* RbInO2 (R-3m, #166): ML-r²SCANh E_form -1.73 eV per atom
* a-Hf14.6La12.7Zr10.1O50.7N11.9: ML-r²SCAN+rVV10 (remark: a learned potential made the glass) elastic modulus (E) 115 GPa
* Zn2TeSe (P-4m2), Sb on Te's site: an ML model of the study of a defect (r²SCAN+rVV10, against HSE06's band edges, with one trapped carrier's self-interaction removed) (remark: further charges may be stable) defect formation energy (DFE) with E_F at the center of the band gap, under defect-favoring growth conditions 0.55 eV
* BaSrZnO3 (Pnma, #62): ML-HSE06 high-frequency relative permittivity 3.69
* Fe3Sc (001) (P4/nmm, #129): ML-r²SCAN NH3 adsorption energy (r2SCAN) -0.89 eV
* AcDyTeO6 (P-31c, #163): ML-r²SCAN effective mass of electrons 0.57 m₀
* non-crystalline Al0.51Ta0.37Zr0.12O0.83N0.73: ML-r²SCAN+rVV10 (remark: a learned potential made the glass) ΔE_f -2.29 eV per atom
* Mg3Ge2 (10-10) (R-3c, #167): ML-r²SCAN surface energy γ 0.78 J/m²
* ZrRuTe (Pnma), (101) surface: ML-r²SCAN work function Φ 3.66 eV
* CsK2Au3Sb2 (R-3m, #166), H_i: an ML model of the study of a defect (r²SCAN+rVV10, against HSE06's band edges) (remark: further charges may be stable) defect formation energy (DFE) with E_F at the center of the band gap, under defect-favoring growth conditions 1.47 eV
* fcc copper, dilute limit of Sn doping: ML-r²SCAN ΔH_sol (elemental solute reference) 0.53 eV
* CoIn5(BO3)6 (P-1, #2): ML-HSE06 predicted band gap E_g 3.73 eV
* rhombohedral MgAl2Se4(0001)/cubic CeO2(110) heterointerface: ML-r²SCAN+rVV10 with HSE06 band edges valence-band offset (film minus the substrate) 0.74 eV
* TiNb5C4 (001) (C2/m, #12): ML-r²SCAN work function Φ 3.21 eV
* β-(InxGa1−x)2O3 (x = 0.25)/β-Al0.5In0.25Ga1.25O3 heterojunction, (010) orientation, at the in-plane lattice constant of β-In0.25Ga1.75O3: an ML model of a dielectric-dependent hybrid with spin–orbit coupling (remark: this method failed a lab check) conduction-band offset (second layer minus the first layer) 0.65 eV
* La3BiS6 (R-3, #148), La diffusion via vacancies, ion charge: 2, path: the easiest: ML-HSE06 on a learned potential's paths migration barrier E_m 1.41 eV
* Mg8Pd2Pt (Immm, #71): ML-r²SCAN bare plasma frequency ω_pl 5.74 eV
* BaxSr1−xTiO3 (x = 0.5)/LaxY1−xScO3 (x = 0.5) heterojunction, (001) orientation, at the in-plane lattice constant of LSAT: an ML model of a dielectric-dependent hybrid with spin–orbit coupling (remark: this method failed a lab check) conduction-band offset (second layer minus the first layer) 2.82 eV
* amorphous SiO2/HfO2 with an oxide layer of 50% Ca and 50% W: ML-r²SCAN (remark: a learned potential made the glass; this method failed a lab check; the HfO2 is largely crystalline) threshold voltage shift -0.493 V
* Co8Ni3Pt5 (001) (P4/mmm, #123): ML-RPBE E_ads(O) from RPBE 0.96 eV
* La5Ir2O12 (C2/m, #12): ML-r²SCAN hole eff. mass 7.5 m₀
* SrScAlTiO6 (P2_1, #4): ML-r²SCAN E_form -3.47 eV per atom
* alpha-potassium ytterbium tungstate, F_O, at the allowed chemical potentials that minimize its formation energy: ML-r²SCAN with HSE06 band edges (remark: further charges may be stable) defect formation energy with E_F halfway between the VBM and CBM -0.16 eV
* non-crystalline Si0.79Ba0.21O0.62N0.78: ML-r²SCAN with HSE06's shift (remark: a learned potential made the glass; this method failed a lab check) predicted optical band gap (Tauc) 4.59 eV